Estimated by a model fitted to DFT

[estimated r²SCAN] zinc(II) oxide, interstitial N (N_i) diffusion, q = +3: migration barrier = 1.34 eV